Calculated results with some random noise added

crystalline InGaZnO4, with Ga and Zn ordered in rows, complex of Li substituting for Zn and the Si_Ga substitutional defect at nearest-neighbour separation by approximate HSE06 → binding energy (positive if they attract) (Li_Zn(-1) + Si_Ga(+1) → Li_Zn–Si_Ga(0)) 0.54 eV
zircon-type HfSiO4, Al on Si's site next to N on O's site by approximate HSE06 → binding energy of the neutral pair 0.9 eV
diamond cubic Si (Fd-3m), aluminum replacing a silicon atom next to substitutional sulfur on the silicon sublattice by approximate HSE06 → equilibrium binding energy at the conduction band's bottom 0.66 eV
β-Ga2O3, Zn-on-Ga substitution in the first coordination shell of the Fe_Ga substitutional defect by approximate HSE06 → binding energy (positive if they attract) (between neutral defects) 0.14 eV
In0.5Ga0.5As, with In and Ga in alternate (001) planes (the real alloy is mostly random), complex of a Te_As substitution and Zn replacing a Ga atom by approximate HSE06 → Fermi-level-dependent binding energy at mid-gap 0.45 eV
α-quartz SiO2 (P3221), complex of Mg replacing a Si atom and substitutional Mg on the Si sublattice by approximate HSE06 (remark: Mg_Si–Mg_Si(-3) may not be converged; Mg_Si–Mg_Si can rearrange into a lower defect) → reaction energy gain for Mg_Si(-2) + Mg_Si(-1) → Mg_Si–Mg_Si(-3) -0.41 eV
α-quartz GeO2, Al on Ge's site next to Hf on Ge's site by approximate HSE06 (remark: the host may rearrange around Al_Ge–Hf_Ge(+1)) → binding energy (positive if they attract) (Al_Ge(+1) + Hf_Ge(0) → Al_Ge–Hf_Ge(+1)) 0.14 eV
wurtzite GaN, complex of a Fe_Ga substitution and interstitial Be by approximate HSE06 → E_B (neutral) 2.48 eV
wurtzite AlN, Zr_Al-V_N pair by approximate HSE06 → energy gain upon Zr_Al(+1) + v_N(0) → Zr_Al–v_N(+1) 1.08 eV
MgO (Fm-3m), complex of fluorine replacing an oxygen atom and lithium on the magnesium site by approximate HSE06 → Fermi-level-dependent binding energy at the conduction band's bottom 0.73 eV
monoclinic ZrO2 (P21/c), O vacancy adjacent to Nb substituting for Zr by approximate HSE06 → binding energy (attraction positive) for Nb_Zr(-1) + v_O(-1) + e⁻ → Nb_Zr–v_O(-3) 0.41 eV
monoclinic HfO2, complex of F replacing an O atom and substitutional Lu on the Hf sublattice by approximate HSE06 → binding energy with pair and constituents neutral 5.8 eV
zinc-blende GaAs, one Se atom in place of a host As atom as a nearest neighbour of a vacant As site by approximate HSE06 (remark: the host may rearrange around Se_As–v_As(0); Se_As–v_As can rearrange into a lower defect; v_As can rearrange into a lower defect) → binding energy with pair and constituents neutral 1.38 eV
4H-SiC (P63mc), Ga_Si substitution paired with a carbon interstitial by approximate HSE06 → fixed-charge binding energy for Ga_Si(-1) + C_i(0) → Ga_Si–C_i(-1) 0.55 eV
α-Al2O3, C_Al-La_Al pair by approximate HSE06 (remark: C_Al–La_Al(+3) may not be converged; the host may rearrange around C_Al–La_Al(+3)) → fixed-charge binding energy for C_Al(+2) + La_Al(+1) → C_Al–La_Al(+3) 0.54 eV
cubic In2O3, Zn on In's site next to interstitial F by approximate HSE06 (remark: Zn_In–F_i can rearrange into a lower defect; F_i can rearrange into a lower defect) → binding energy (positive if they attract) (Zn_In(-1) + F_i(0) → Zn_In–F_i(-1)) 0.27 eV
2H-WSe2, substitutional O on the Se site paired with the W vacancy at nearest-neighbour distance by approximate HSE06 → binding energy when E_F lies at the conduction band's bottom 0.63 eV
HfZrO4 (Pc), nearest-neighbour configuration of one Y atom in place of a host Hf atom and Y occupying one Hf site, an ordered alloy by approximate HSE06 → binding energy with pair and constituents neutral 0.02 eV
zinc-blende CdTe, Cl_Te-In_Cd pair by approximate HSE06 → binding energy when E_F lies at the valence band's top -0.73 eV
CaF2 (Fm-3m), vacancy of Ca next to interstitial F by approximate HSE06 (remark: v_Ca–F_i(-3) may not be converged) → pair binding energy for a Fermi level at the conduction band's bottom -0.99 eV
SiGe, ordered as zinc blende (the real alloy is random), Si monovacancy adjacent to a single As atom replacing Si by approximate HSE06 (remark: As_Si–v_Si(-2) can rearrange into a lower defect) → energy lowering upon pairing, As_Si(+1) + v_Si(-3) → As_Si–v_Si(-2) 1.01 eV
germanium, C_Ge-Li_i pair by approximate HSE06 → binding energy with pair and constituents neutral -0.51 eV
rutile TiO2, substitutional Al on the Ti site as a nearest neighbour of Nb substituting for Ti by approximate HSE06 (remark: sensitive to the host's soft mode) → binding energy (positive if they attract) (Al_Ti(-1) + Nb_Ti(+1) → Al_Ti–Nb_Ti(0)) -0.14 eV
wurtzite BeO (P63mc), V_O defect adjacent to an extra H atom between lattice sites by approximate HSE06 → binding energy for v_O(+2) + H_i(+1) → v_O–H_i(+3) -1.37 eV